YAl0.5Sc0.5O3/Na0.5Ag0.5SbO3 on NdGaO3(001) by an ML model of a dielectric-dependent hybrid + spin-orbit coupling (remark: this method failed a lab check) => CBO (Na$_{0.5}$Ag$_{0.5}$SbO$_3$ relative to YAl$_{0.5}$Sc$_{0.5}$O$_3$) -4.04 eV
LaGaO$_3$/Ba$_{0.5}$Ca$_{0.5}$Zr$_{0.25}$Hf$_{0.75}$O$_3$ heterojunction on CaSnO$_3$(001) by an ML model of a dielectric-dependent hybrid + spin-orbit coupling (remark: this method failed a lab check) => CBO (Ba$_{0.5}$Ca$_{0.5}$Zr$_{0.25}$Hf$_{0.75}$O$_3$ relative to LaGaO$_3$) -0.18 eV
β-(In$_{0.25}$Ga$_{0.75}$)$_2$O$_3$/β-(In$_{0.125}$Ga$_{0.875}$)$_2$O$_3$ heterojunction on β-Ga$_2$O$_3$(010) by an ML model of a dielectric-dependent hybrid + spin-orbit coupling (remark: this method failed a lab check) => CBO (β-In$_{0.25}$Ga$_{1.75}$O$_3$ relative to β-In$_{0.5}$Ga$_{1.5}$O$_3$) 0.27 eV
Sr0.5Ca0.5TiO3/AgTaO3 on NaTaO3(001) by an ML model of a dielectric-dependent hybrid + spin-orbit coupling (remark: this method failed a lab check) => CBO (AgTaO$_3$ relative to Sr$_{0.5}$Ca$_{0.5}$TiO$_3$) 0.03 eV
La$_{0.5}$Y$_{0.5}$ScO$_3$/SrGeO$_3$ heterojunction on La$_{0.5}$Y$_{0.5}$ScO$_3$(001) by an ML model of a dielectric-dependent hybrid + spin-orbit coupling (remark: this method failed a lab check) => CBO (SrGeO$_3$ relative to La$_{0.5}$Y$_{0.5}$ScO$_3$) -3.77 eV
β-Ga$_2$O$_3$/β-(Al$_{0.75}$In$_{0.25}$)$_2$O$_3$ heterojunction on β-Al$_{0.25}$In$_{0.25}$Ga$_{1.5}$O$_3$(001) by an ML model of a dielectric-dependent hybrid + spin-orbit coupling (remark: this method failed a lab check) => CBO (β-Al$_{1.5}$In$_{0.5}$O$_3$ relative to β-Ga$_2$O$_3$) 0.83 eV
SrZrO$_3$/Ba$_{0.5}$Sr$_{0.5}$Zr$_{0.25}$Ti$_{0.75}$O$_3$ heterojunction on LaGa$_{0.5}$Y$_{0.5}$O$_3$(001) by an ML model of a dielectric-dependent hybrid + spin-orbit coupling (remark: this method failed a lab check) => CBO (Ba$_{0.5}$Sr$_{0.5}$Zr$_{0.25}$Ti$_{0.75}$O$_3$ relative to SrZrO$_3$) -1.83 eV
LaInO$_3$/SrZrO$_3$ heterojunction on Ca$_{0.5}$Pb$_{0.5}$Sn$_{0.5}$Ti$_{0.5}$O$_3$(001) by an ML model of a dielectric-dependent hybrid + spin-orbit coupling (remark: this method failed a lab check) => CBO (SrZrO$_3$ relative to LaInO$_3$) 0.12 eV
CaHfO$_3$/LaAl$_{0.25}$Sc$_{0.75}$O$_3$ heterojunction on PbSnO$_3$(001) by an ML model of a dielectric-dependent hybrid + spin-orbit coupling (remark: this method failed a lab check) => CBO (LaAl$_{0.25}$Sc$_{0.75}$O$_3$ relative to CaHfO$_3$) 0.05 eV
La$_{0.5}$Y$_{0.5}$ScO$_3$/PbSn$_{0.75}$Ti$_{0.25}$O$_3$ heterojunction on SrTiO$_3$(001) by an ML model of a dielectric-dependent hybrid + spin-orbit coupling (remark: this method failed a lab check) => CBO (PbSn$_{0.75}$Ti$_{0.25}$O$_3$ relative to La$_{0.5}$Y$_{0.5}$ScO$_3$) -2.36 eV
PbTiO3/K0.5Ag0.5SbO3 on PbSnO3(001) by an ML model of a dielectric-dependent hybrid + spin-orbit coupling (remark: this method failed a lab check) => CBO (K$_{0.5}$Ag$_{0.5}$SbO$_3$ relative to PbTiO$_3$) -1.91 eV
PbZr$_{0.75}$Sn$_{0.25}$O$_3$/BaSnO$_3$ heterojunction on PbZr$_{0.75}$Sn$_{0.25}$O$_3$(001) by an ML model of a dielectric-dependent hybrid + spin-orbit coupling (remark: this method failed a lab check) => CBO (BaSnO$_3$ relative to PbZr$_{0.75}$Sn$_{0.25}$O$_3$) -1.70 eV
β-AlIn$_{0.5}$Ga$_{0.5}$O$_3$/β-Al$_{1.5}$In$_{0.25}$Ga$_{0.25}$O$_3$ heterojunction on β-Ga$_2$O$_3$(001) by an ML model of a dielectric-dependent hybrid + spin-orbit coupling (remark: this method failed a lab check) => CBO (β-Al$_{1.5}$In$_{0.25}$Ga$_{0.25}$O$_3$ relative to β-AlIn$_{0.5}$Ga$_{0.5}$O$_3$) 0.75 eV
PbSn$_{0.5}$Ti$_{0.5}$O$_3$/BiScO$_3$ heterojunction on Ba$_{0.5}$Sr$_{0.5}$HfO$_3$(001) by an ML model of a dielectric-dependent hybrid + spin-orbit coupling (remark: this method failed a lab check) => CBO (BiScO$_3$ relative to PbSn$_{0.5}$Ti$_{0.5}$O$_3$) 0.32 eV
Sr$_{0.5}$Ca$_{0.5}$TiO$_3$/LaGaO$_3$ heterojunction on CaZr$_{0.75}$Hf$_{0.25}$O$_3$(001) by an ML model of a dielectric-dependent hybrid + spin-orbit coupling (remark: this method failed a lab check) => CBO (LaGaO$_3$ relative to Sr$_{0.5}$Ca$_{0.5}$TiO$_3$) 1.74 eV
SrSn$_{0.25}$Ti$_{0.75}$O$_3$/SrGeO$_3$ heterojunction on SrTiO$_3$(001) by an ML model of a dielectric-dependent hybrid + spin-orbit coupling (remark: this method failed a lab check) => CBO (SrGeO$_3$ relative to SrSn$_{0.25}$Ti$_{0.75}$O$_3$) -1.49 eV
K$_{0.5}$Ag$_{0.5}$TaO$_3$/BaTiO$_3$ heterojunction on BaZr$_{0.75}$Sn$_{0.25}$O$_3$(001) by an ML model of a dielectric-dependent hybrid + spin-orbit coupling (remark: this method failed a lab check) => CBO (BaTiO$_3$ relative to K$_{0.5}$Ag$_{0.5}$TaO$_3$) -0.36 eV
β-(Al$_{0.375}$Ga$_{0.625}$)$_2$O$_3$/β-Al$_{1.5}$In$_{0.25}$Ga$_{0.25}$O$_3$ heterojunction on β-Al$_{0.5}$Ga$_{1.5}$O$_3$(001) by an ML model of a dielectric-dependent hybrid + spin-orbit coupling (remark: this method failed a lab check) => CBO (β-Al$_{1.5}$In$_{0.25}$Ga$_{0.25}$O$_3$ relative to β-Al$_{0.75}$Ga$_{1.25}$O$_3$) 0.22 eV
PbZrO$_3$/SrHfO$_3$ heterojunction on LaScO$_3$(001) by an ML model of a dielectric-dependent hybrid + spin-orbit coupling (remark: this method failed a lab check) => CBO (SrHfO$_3$ relative to PbZrO$_3$) 1.73 eV
β-AlIn$_{0.25}$Ga$_{0.75}$O$_3$/β-(Al$_{0.75}$Ga$_{0.25}$)$_2$O$_3$ heterojunction on β-In$_{0.5}$Ga$_{1.5}$O$_3$($\bar{2}$01) by an ML model of a dielectric-dependent hybrid + spin-orbit coupling (remark: this method failed a lab check) => CBO (β-Al$_{1.5}$Ga$_{0.5}$O$_3$ relative to β-AlIn$_{0.25}$Ga$_{0.75}$O$_3$) 0.48 eV
β-Al0.75Ga1.25O3/β-Al1.25In0.25Ga0.5O3 on β-In0.25Ga1.75O3(010) by an ML model of a dielectric-dependent hybrid + spin-orbit coupling (remark: this method failed a lab check) => CBO (β-Al$_{1.25}$In$_{0.25}$Ga$_{0.5}$O$_3$ relative to β-Al$_{0.75}$Ga$_{1.25}$O$_3$) 0.01 eV
CaZr0.5Ge0.5O3/Ba0.5Pb0.5Sn0.25Ti0.75O3 on SrHfO3(001) by an ML model of a dielectric-dependent hybrid + spin-orbit coupling (remark: this method failed a lab check) => CBO (Ba$_{0.5}$Pb$_{0.5}$Sn$_{0.25}$Ti$_{0.75}$O$_3$ relative to CaZr$_{0.5}$Ge$_{0.5}$O$_3$) -2.29 eV
BaZrO$_3$/K$_{0.5}$Na$_{0.5}$NbO$_3$ heterojunction on LaScO$_3$(001) by an ML model of a dielectric-dependent hybrid + spin-orbit coupling (remark: this method failed a lab check) => CBO (K$_{0.5}$Na$_{0.5}$NbO$_3$ relative to BaZrO$_3$) -1.90 eV
LaScO$_3$/BaSn$_{0.25}$Ti$_{0.75}$O$_3$ heterojunction on KTaO$_3$(001) by an ML model of a dielectric-dependent hybrid + spin-orbit coupling (remark: this method failed a lab check) => CBO (BaSn$_{0.25}$Ti$_{0.75}$O$_3$ relative to LaScO$_3$) -2.76 eV
β-(Al$_{0.75}$Ga$_{0.25}$)$_2$O$_3$/β-Al$_{0.25}$In$_{0.25}$Ga$_{1.5}$O$_3$ heterojunction on β-Al$_{0.25}$Ga$_{1.75}$O$_3$(010) by an ML model of a dielectric-dependent hybrid + spin-orbit coupling (remark: this method failed a lab check) => CBO (β-Al$_{0.25}$In$_{0.25}$Ga$_{1.5}$O$_3$ relative to β-Al$_{1.5}$Ga$_{0.5}$O$_3$) -1.52 eV
La0.5Bi0.5AlO3/LaAlO3 on LSAT(001) by an ML model of a dielectric-dependent hybrid + spin-orbit coupling (remark: this method failed a lab check) => CBO (LaAlO$_3$ relative to La$_{0.5}$Bi$_{0.5}$AlO$_3$) 1.06 eV
β-(Al$_{0.375}$Ga$_{0.625}$)$_2$O$_3$/β-Al$_{0.5}$In$_{0.25}$Ga$_{1.25}$O$_3$ heterojunction on β-Al$_{0.75}$Ga$_{1.25}$O$_3$(010) by an ML model of a dielectric-dependent hybrid + spin-orbit coupling (remark: this method failed a lab check) => CBO (β-Al$_{0.5}$In$_{0.25}$Ga$_{1.25}$O$_3$ relative to β-Al$_{0.75}$Ga$_{1.25}$O$_3$) -0.62 eV
Ba$_{0.5}$Pb$_{0.5}$TiO$_3$/La$_{0.5}$Y$_{0.5}$LuO$_3$ heterojunction on KTaO$_3$(001) by an ML model of a dielectric-dependent hybrid + spin-orbit coupling (remark: this method failed a lab check) => CBO (La$_{0.5}$Y$_{0.5}$LuO$_3$ relative to Ba$_{0.5}$Pb$_{0.5}$TiO$_3$) 3.60 eV
La0.5Y0.5Al0.75In0.25O3/LaGa0.5Sc0.5O3 on La0.5Bi0.5Al0.5Sc0.5O3(001) by an ML model of a dielectric-dependent hybrid + spin-orbit coupling (remark: this method failed a lab check) => CBO (LaGa$_{0.5}$Sc$_{0.5}$O$_3$ relative to La$_{0.5}$Y$_{0.5}$Al$_{0.75}$In$_{0.25}$O$_3$) -0.02 eV
BaHf$_{0.75}$Sn$_{0.25}$O$_3$/PbZrO$_3$ heterojunction on BiInO$_3$(001) by an ML model of a dielectric-dependent hybrid + spin-orbit coupling (remark: this method failed a lab check) => CBO (PbZrO$_3$ relative to BaHf$_{0.75}$Sn$_{0.25}$O$_3$) -1.62 eV
BaSn0.5Ge0.5O3/Ba0.5Pb0.5SnO3 on EuGaO3(001) by an ML model of a dielectric-dependent hybrid + spin-orbit coupling (remark: this method failed a lab check) => CBO (Ba$_{0.5}$Pb$_{0.5}$SnO$_3$ relative to BaSn$_{0.5}$Ge$_{0.5}$O$_3$) 1.34 eV
β-In0.5Ga1.5O3/β-AlIn0.25Ga0.75O3 on β-Al0.25Ga1.75O3(001) by an ML model of a dielectric-dependent hybrid + spin-orbit coupling (remark: this method failed a lab check) => CBO (β-AlIn$_{0.25}$Ga$_{0.75}$O$_3$ relative to β-In$_{0.5}$Ga$_{1.5}$O$_3$) 0.90 eV